These calculated values have been blurred a little, so none is exact.

Based on approximate dielectric-dependent hybrid + spin-orbit coupling, the electron barrier from the first layer into the second for a β-Al0.5In0.25Ga1.25O3/β-(Al0.625Ga0.375)2O3 heterostructure grown on β-Al0.25Ga1.75O3(001) is estimated at 0.83 eV.
Approximate HSE06 + spin-orbit coupling | In0.1875Al0.8125As0.125Sb0.875/AlSb on InAs(001) | electron barrier from the first layer into the second | 0.0 eV
If approximate HSE06 + spin-orbit coupling is used for an InGaAs (25% In)/AlAs heterostructure grown on GaAs(001), the resulting electron barrier from the first layer into the second is 0.37 eV.
Checked the approximate HSE06 + spin-orbit coupling electron barrier from the first layer into the second for a Ge/InAlP (37.5% In) heterostructure grown on Ge(110) (remark: this method failed a lab check: barrier for electrons) and got 0.06 eV.
Approximate HSE06 + spin-orbit coupling predicts the electron barrier from the first layer into the second for a ZnSe/HgMgS (31.25% Hg) heterostructure grown on GaAs(110) to be -0.34 eV.
Within approximate HSE06 + spin-orbit coupling, the electron barrier from the first layer into the second for an Al0.8125Ga0.1875As0.125P0.875/GaP heterostructure grown on GaP(001) comes to about 0.38 eV.
The approximate HSE06 + spin-orbit coupling prediction for the electron barrier from the first layer into the second of an InGaP (81.25% In)/InP heterostructure grown on InP(001) is -0.07 eV.
Within the approximate HSE06 + spin-orbit coupling approximation, the electron barrier from the first layer into the second for an In0.25Al0.5625Ga0.1875As0.3125Sb0.6875/InAs heterostructure grown on GaSb(110) takes the value about -0.92 eV.
Approximate HSE06 + spin-orbit coupling electron barrier from the first layer into the second for a HgMgSe (31.25% Hg)/InP heterostructure grown on InP(110) (remark: this method failed a lab check: barrier for electrons): -0.11 eV.
Turning to an AlGaSb (25% Al)/InAsSb (12.5% Sb) heterostructure grown on GaSb(001), the approximate HSE06 + spin-orbit coupling electron barrier from the first layer into the second amounts to about -0.93 eV.
In approximate dielectric-dependent hybrid + spin-orbit coupling, the electron barrier from the first layer into the second associated with a PbHf0.25Ti0.75O3/LaGa0.25Sc0.75O3 heterostructure grown on LaGa0.25Sc0.75O3(001) (remark: this method failed a lab check: barrier for electrons) is about 2.9 eV.
The predicted electron barrier from the first layer into the second for a β-(Al0.125Ga0.875)2O3/β-Al0.5In0.25Ga1.25O3 heterostructure grown on β-Al0.25Ga1.75O3(010), using approximate dielectric-dependent hybrid + spin-orbit coupling, is 0.16 eV.
Checked the approximate HSE06 + spin-orbit coupling electron barrier from the first layer into the second for a SiGe (78.125% Ge)/Ge heterostructure grown on Si0.21875Ge0.78125(110) and got -0.19 eV.
The approximate HSE06 + spin-orbit coupling electron barrier from the first layer into the second for a SiGe (3.125% Ge)/SiGe (50% Ge) heterostructure grown on Si(001) is about -0.05 eV.
The approximate dielectric-dependent hybrid + spin-orbit coupling electron barrier from the first layer into the second for β-Al0.5In0.25Ga1.25O3/β-AlGaO3 on β-Al0.5In0.25Ga1.25O3(010) is about 1.04 eV.
Approximate HSE06 + spin-orbit coupling predicts the electron barrier from the first layer into the second for an InGaN (18.75% In)/In0.125Al0.25Ga0.625N heterostructure grown on GaN(0001) to be about 0.42 eV.
With the approximate dielectric-dependent hybrid + spin-orbit coupling functional, the electron barrier from the first layer into the second for a β-Al1.5In0.25Ga0.25O3/β-AlIn0.25Ga0.75O3 heterostructure grown on β-Al1.5In0.25Ga0.25O3(001) works out to about -0.41 eV.
